{"compound": "monolayer BiOBr on Rh(100)", "method": "ML-r2SCAN+rVV10 with HSE06 band edges", "remark": "this method failed a lab check", "electron barrier [eV]": -0.4}